compound & functional & remark & work of separation [J m-2] \\
\hline
bilayer SnSb2Te4 & ML-r²SCAN+rVV10 & this method failed a lab check & 0.326 \\
bilayer LuAgP2S6 & ML-r²SCAN+rVV10 & this method failed a lab check & 0.244 \\